Surrogate-model predictions

| formula | theory | remark | ideal work of separation [J/m²] |
|---|---|---|---|
| BaAgSb(10-10) (P6_3/mmc)/ErAuSn(110) (F-43m) interface | estimated r²SCAN+rVV10 | - | 1.17 |
| TiTe2(0001) (P-3m1)/Ta2C(10-10) (P-3m1) interface | estimated r²SCAN+rVV10 | - | 1.99 |
| Au(111) (Fm-3m)/TiIr3(111) (Pm-3m) interface | estimated r²SCAN+rVV10 | - | 3.37 |
| R-3m PdCoO2(01-12) on I4/mcm CoSn2(101) | estimated r²SCAN+rVV10 | - | 1.7 |
| Ni3B(010) (Pnma)/La(100) (Fm-3m) interface | estimated r²SCAN+rVV10 | - | 3.91 |
| BiCuS2(001) (Pnma)/GaSb(100) (F-43m) interface | estimated r²SCAN+rVV10 | - | 0.47 |
| TaB(010) (Cmcm)/KCuO2(110) (Cmcm) interface | estimated r²SCAN+rVV10 | this method failed a lab check: work of separation | 4.66 |
| NbIr3(100) (Pm-3m)/LiBr(110) (Fm-3m) interface | estimated r²SCAN+rVV10 | this method failed a lab check: work of separation | 0.88 |
| P-62m Pt2Ge(10-10) on Pnma Pt2Ge3(201) | estimated r²SCAN+rVV10 | - | 2.88 |
| Cu(100) (Fm-3m)/NbSb2(20-1) (C2/m) interface | estimated r²SCAN+rVV10 | - | 2.15 |
| Nb3Au(100) (Pm-3n)/Hf3Te2(001) (I4/mmm) interface | estimated r²SCAN+rVV10 | - | 1.55 |
| TiH2(101) (I4/mmm)/PtF4(010) (Fdd2) interface | estimated r²SCAN+rVV10 | this method failed a lab check: work of separation | 4.38 |
| HfMo2(110) (Fd-3m)/LaCuO3(10-14) (R-3c) interface | estimated r²SCAN+rVV10 | - | 5.92 |
| LaZn5(11-21) (P6/mmm)/CrO2(110) (P4_2/mnm) interface | estimated r²SCAN+rVV10 | - | 2.35 |
| ThRh3(111) (Pm-3m)/Si2N2O(010) (Cmc2_1) interface | estimated r²SCAN+rVV10 | this method failed a lab check: work of separation | 2.76 |
| HoTe(100) (Fm-3m)/SiC(100) (F-43m) interface | estimated r²SCAN+rVV10 | this method failed a lab check: work of separation | 2.72 |
| HfO2(111) (Fm-3m)/6H SiC(0001)A interface | estimated r²SCAN+rVV10 | - | 1.9 |
| I4/mmm SrGa4(103) on Pm-3m SrMg(100) | estimated r²SCAN+rVV10 | - | 1.56 |
| Pm-3m RuAl(110) on I222 Ag2BaSnSe4(001) | estimated r²SCAN+rVV10 | this method failed a lab check: work of separation | 1.63 |
| Mg(0001) (P6_3/mmc)/CuAu(110) (P4/mmm) interface | estimated r²SCAN+rVV10 | - | 2.61 |
| TbZn(110) (Pm-3m)/CuAl2(110) (I4/mcm) interface | estimated r²SCAN+rVV10 | - | 2.28 |
| Mo2N(001) (I4_1/amd)/AgLaOS(102) (P4/nmm) interface | estimated r²SCAN+rVV10 | this method failed a lab check: work of separation | 1.65 |
| NbIr(110) (P4/mmm)/Ag2ZnSiS4(010) (Pc) interface | estimated r²SCAN+rVV10 | this method failed a lab check: work of separation | 1.88 |
| Rh(100) (Fm-3m)/ZrC(100) (Fm-3m) interface | estimated r²SCAN+rVV10 | - | 3.56 |